1. InAs0.0625P0.9375/In0.125Al0.1875Ga0.6875As on In0.5Ga0.5As(001): ML-HSE06+SOC (remark: this method failed a lab check) valence band offset of the first layer with respect to the second layer -0.40 eV
2. amorphous Si21Se62Te17: ML-r²SCAN+D3 (remark: a learned potential made the glass) formation energy -0.22 eV atom⁻¹
3. (041) CaPd$_2$Bi$_2$ surface (Cmcm): ML-r²SCAN+rVV10 vacuum work function 3.91 eV
4. Nb3Sb on SiGe(110): ML-r²SCAN with HSE06 band edges (remark: this method failed a lab check) Φ$_{Bn}$ 0.57 eV
5. SbS$_3$Br$_6$ (C2/m): ML-DD-r²SCANH with spin-orbit coupling estimated E$_{gap}$ 2.50 eV
6. dysprosium borate (Pnma), absolute temperature 300 K: ML-r2SCAN isotopically pure lattice thermal conductivity 4.9 W/mK
7. ordered Mg$_{0.5}$Cd$_{0.5}$S (Pmc2$_1$), Cd-on-S antisite defect: ML-DD-RSH-CAM (remark: further charges may be stable) transition level ε(0/-) measured from the VBM 3.87 eV
8. TlPaH$_2$Cl$_8$ (P-1): ML-r²SCAN+rVV10 conduction-band effective mass 28 m_0
9. monolayer BiOCl/NiSi$_2$(111) interface: ML-r²SCAN+rVV10 with HSE06 band edges (remark: this method failed a lab check) Φ$_{Bn}$ -0.09 eV
10. Bi$_2$CoFeO$_6$ (R3): ML-r2SCAN (remark: without LO-TO splitting) highest Γ-point phonon frequency 643 1/cm
11. crystalline AgZr gate on a-HfO$_2$, with 4.5 O/nm² at the interface: ML-r2SCAN (remark: a learned potential made the glass; this method failed a lab check) effective work function 3.68 eV
12. TaS$_2$(0001) on top of TiC(100): ML-r²SCAN+rVV10 (remark: this method failed a lab check) work of separation 0.80 J m⁻²
13. In0.5Al0.5P/Al0.75Ga0.25P on GaP(001): ML-HSE06+SOC (remark: this method failed a lab check) valence band offset of the first layer with respect to the second layer 0.32 eV
14. (1-10) Sn$_3$O$_3$N$_2$ surface (P-1): ML-r2SCAN ionization energy 5.87 eV
15. CdZnTe$_2$(001)–ScIr interface: ML-r²SCAN with HSE06 band edges (remark: this method failed a lab check) Φ$_{Bn}$ 0.63 eV
16. film of Pd$_3$B(001) on ScTaO$_4$(110): ML-r²SCAN+rVV10 with HSE06 band edges (remark: this method failed a lab check) Φ$_{Bn}$ 2.04 eV
17. amorphous As40Al32Y28 oxide: ML-r2SCAN (remark: a learned potential made the glass) estimated band gap including tail states 3.85 eV
18. a-As$_{0.53}$Ge$_{0.26}$Te$_{0.21}$: ML-r2SCAN (remark: a learned potential made the glass) static relative permittivity 20.1
19. amorphous strontium boron silicon yttrium oxynitride (Sr$_{0.32}$B$_{0.31}$Si$_{0.29}$Y$_{0.08}$O$_{0.623}$N$_{0.575}$): ML-r²SCAN with HSE06's shift (remark: a learned potential made the glass; this method failed a lab check) estimated Tauc gap 4.38 eV
20. HgAg2F4 (Cmmm), (241) surface, from the bulk band edges: ML-r2SCAN ionization energy 6.44 eV
21. BaCr$_2$RuO$_6$ (P2/m): ML-r²SCAN+U (remark: without LO-TO splitting) highest Γ-point phonon frequency 680 1/cm
22. amorphous Si67Ca25Ni8 oxide: ML-r2SCAN (remark: a learned potential made the glass) static relative permittivity 6.56
23. a-Te$_{0.42}$Se$_{0.41}$Ge$_{0.17}$: ML-r²SCAN+rVV10 (remark: a learned potential made the glass) Young's modulus E 16.4 GPa
24. Gd$_3$SbSe$_3$ (C2/m), vacancy on the Se sublattice, under the most favorable growth conditions for the defect: ML-r²SCAN with HSE06 band edges (remark: further charges may be stable) formation energy (E$_F$ = E$_g$/2) 1.34 eV